Estimated by a model fitted to DFT

| crystal | theory | remark | W$_{sep}$ [J/m2] |
|---|---|---|---|
| ScAl$_{3}$(100) (Pm-3m) with a TiSi$_{2}$(010) (Cmcm) overlayer | estimated r2SCAN+rVV10 | - | 2.86 |
| WB$_{2}$(0001) (P6$_{3}$/mmc) with a Ni$_{2}$Ge(001) (Pnma) overlayer | estimated r2SCAN+rVV10 | - | 4.98 |
| Fm-3m Au(100) on P42/mnm MgH2(100) | estimated r2SCAN+rVV10 | this method failed a lab check: work of separation | 1.55 |
| CaGa$_{4}$O$_{7}$(100) (C2/c) with an InPS$_{4}$(100) (I-4) overlayer | estimated r2SCAN+rVV10 | - | 1.08 |
| Pa-3 PdAs2(110) on I-42m Cu2CdSiTe4(001) | estimated r2SCAN+rVV10 | this method failed a lab check: work of separation | 0.68 |
| Hf(0001) on LiF(001) (rock salt structure) | estimated r2SCAN+rVV10 | this method failed a lab check: a work of adhesion's change between two substrates | 0.54 |
| Pm-3m Ni3Si(110) on R-3c IrF3(10-14) | estimated r2SCAN+rVV10 | this method failed a lab check: work of separation | 3.12 |
| MgWO$_{4}$(010) (P2/c) with a SrSn(001) (Cmcm) overlayer | estimated r2SCAN+rVV10 | this method failed a lab check: work of separation | 0.56 |
| RbLaO$_{2}$(10-14) (R-3m) with an In(110) (I4/mmm) overlayer | estimated r2SCAN+rVV10 | this method failed a lab check: work of separation | 0.63 |
| Pd(100) (Fm-3m) with an YNi$_{2}$(110) (Fd-3m) overlayer | estimated r2SCAN+rVV10 | - | 4.37 |
| Ag$_{2}$SeO$_{4}$(011) (Fddd) with a LaYO$_{3}$(100) (Pnma) overlayer | estimated r2SCAN+rVV10 | - | 1.33 |
| Ta$_{3}$AlC$_{2}$(0001) (P6$_{3}$/mmc) with a ZrTe$_{2}$(0001) (P-3m1) overlayer | estimated r2SCAN+rVV10 | - | 1.48 |
| CuAlTe$_{2}$(001) (I-42d) with a ZnGa$_{2}$O$_{4}$(100) (Fd-3m) overlayer | estimated r2SCAN+rVV10 | - | 2.32 |
| SiO$_{2}$(100) (P4$_{1}$2$_{1}$2) with a Nb$_{3}$Se$_{4}$(10-10) (P6$_{3}$/m) overlayer | estimated r2SCAN+rVV10 | this method failed a lab check: work of separation | 1.8 |
| LaTe(100) (Fm-3m) with a Ni(100) (Fm-3m) overlayer | estimated r2SCAN+rVV10 | - | 2.44 |
| Pm-3n Nb3Ge(100) on P-3m1 Sb2Te(0001) | estimated r2SCAN+rVV10 | - | 2.23 |
| Fm-3m ScSb(100) on Im-3m Li(110) | estimated r2SCAN+rVV10 | - | 1.47 |
| Hf$_{3}$AlN(010) (Cmcm) with a Ni$_{3}$Si(111) (Pm-3m) overlayer | estimated r2SCAN+rVV10 | - | 4.54 |
| CsCuO(110) (Cmcm) with a Ca$_{2}$SnO$_{4}$(010) (Pbam) overlayer | estimated r2SCAN+rVV10 | - | 1.02 |
| BiVO$_{4}$(11-1) (C2/c) with a NiSi(011) (Pnma) overlayer | estimated r2SCAN+rVV10 | this method failed a lab check: work of separation | 1.56 |
| Ba$_{2}$ZnAs$_{2}$(010) (Ibam) with a RhTe(10-10) (P6$_{3}$/mmc) overlayer | estimated r2SCAN+rVV10 | this method failed a lab check: work of separation | 0.63 |
| Pb(001)/IrSi(011) | estimated r2SCAN+rVV10 | this method has passed no lab check, and failed one on pairs that react | 1.5 |
| Nb$_{5}$Si$_{3}$(110) (I4/mcm) with an InTe(110) (Fm-3m) overlayer | estimated r2SCAN+rVV10 | - | 2.51 |
| FePt(100) (P4/mmm) with a Pd$_{5}$B$_{2}$(100) (C2/c) overlayer | estimated r2SCAN+rVV10 | - | 3.74 |
| RuAl(110)/Sr-terminated SrSnO$_{3}$(010) | estimated r2SCAN+rVV10 | this method failed a lab check: a work of adhesion's change between two substrates | 0.91 |
| Ti$_{3}$InN(100) (Pm-3m) with a NbRu(111) (P4/mmm) overlayer | estimated r2SCAN+rVV10 | - | 4.21 |
| YCuS$_{2}$(100) (Pnma) with a Fe(100) (Im-3m) overlayer | estimated r2SCAN+rVV10 | this method failed a lab check: work of separation | 1.52 |
| Rb$_{2}$Se(110) (Fm-3m) with a ZrOS(110) (P2$_{1}$3) overlayer | estimated r2SCAN+rVV10 | - | 1.04 |
| NbP(101) (I4$_{1}$md) with an AuZn(110) (Pm-3m) overlayer | estimated r2SCAN+rVV10 | - | 2.37 |
| Sr$_{2}$Nb$_{5}$O$_{9}$(001) (P4/mmm) with a Nb$_{2}$B$_{3}$(010) (Cmcm) overlayer | estimated r2SCAN+rVV10 | - | 2.14 |
| BaSiO$_{3}$(001) (P2$_{1}$2$_{1}$2$_{1}$) with a Rb$_{2}$O(111) (Fm-3m) overlayer | estimated r2SCAN+rVV10 | - | 0.48 |
| Fm-3m LiF(100) on P-4m2 InGaAs2(112) [zincblende (110)] | estimated r2SCAN+rVV10 | - | 0.22 |